Crystal	Symmetry	Theory	Surface energy σ [J/m^2]
(110)-oriented In2Sc2Ca surface	P4/mbm	ML-r2SCAN	1.0